Estimates, from a fitted model

For each compound: ML-estimated formation enthalpy [eV atom⁻¹]; ML-estimated average volume per atom [Å³]
UIn5Ni -0.26, 22.3
Th2C (space group Fd-3m) -0.46, 24.0
AmPt -1.07, 22.8
U2MnB10 -0.52, 9.58
Th5Pb3 -0.49, 30.7
Zr0.9207U0.0093Se2 -1.50, 25.1
Am2Sb3O10 -2.40, 13.05
Y3UMn4Al9 -0.41, 17.90